Surrogate-model predictions

theta-Al2O3, Mo_Al-P_O pair / ML-predicted HSE06 (remark: shallow levels aren't counted) / transition level above valence band (0/-1) 4.73 eV
HfZrO4 [Pc], Ti atom occupying a Hf site paired with interstitial Cr, an ordered alloy / ML-HSE06 (remark: shallow levels aren't counted) / +1/0 ionization level above the VBM 3.35 eV
rhombohedral perovskite LaAlO3, single Mn interstitial paired with B occupying one La site at nearest-neighbour distance / ML-predicted HSE06 (remark: shallow levels aren't counted) / 0/-1 charge-state transition energy above the VBM 4.17 eV
fluorite CaF2, chlorine atom at an interstitial site beside a beryllium atom occupying a calcium site / ML-HSE06 (remark: shallow levels aren't counted) / +1/0 thermodynamic level (from VBM) 2.56 eV
3C-SiC, Pt_C substitution paired with an O interstitial / surrogate HSE06 (remark: shallow levels aren't counted) / transition level above valence band (+1/0) 1.27 eV
zinc-blende CdTe [F-43m], C substituting for Te immediately neighbouring C substituting for Cd / estimated HSE06 (remark: shallow levels aren't counted) / transition level above valence band (0/-2) 1.42 eV
monoclinic HfO2, Ag atom occupying a Hf site paired with a Cu atom occupying a Hf site / ML-predicted HSE06 (remark: shallow levels aren't counted) / -4/-5 ionization level above the VBM 2.88 eV
wurtzite AlN, Si_N-Sn_Al complex / ML-estimated HSE06 (remark: shallow levels aren't counted) / transition level for +4/+2 relative to the VBM 0.66 eV
β-Ga2O3, 1NN complex of one C atom in place of a host Ga atom with the Se-on-O substitution / estimated HSE06 (remark: shallow levels aren't counted) / +5/+3 level, VBM-referenced 0.72 eV
zinc-blende InP, La on In's site next to Sr on In's site / ML-estimated HSE06 (remark: shallow levels aren't counted) / transition level for +1/-1 relative to the VBM 0.12 eV
α-GaN, Te_N-V_Ga complex / estimated HSE06 (remark: shallow levels aren't counted) / thermodynamic 0/-1 level above the valence band 2.19 eV
rutile TiO2, interstitial C next to interstitial Cl / surrogate HSE06 (remark: shallow levels aren't counted) / transition level for +1/0 relative to the VBM 2.65 eV
tetragonal SrTiO3, complex of Al substituting for Ti and Se at an O site / ML-predicted HSE06 (remark: shallow levels aren't counted) / +5/+3 thermodynamic level (from VBM) 0.75 eV
silicon, Pd_Si-Pd_Si complex / estimated HSE06 (remark: shallow levels aren't counted) / transition level for 0/-1 relative to the VBM 0.88 eV
bixbyite Y2O3, single Zn atom replacing Y paired with one Si atom in place of a host Y atom at nearest-neighbour distance / ML-estimated HSE06 (remark: shallow levels aren't counted) / 0/-2 level relative to the VBM 4.84 eV
diamond-cubic Ge, complex of In at a site normally held by Ge and Be occupying one Ge site at nearest-neighbour separation / ML-HSE06 (remark: shallow levels aren't counted) / thermodynamic charge transition level (-2/-3) from the valence band 0.5 eV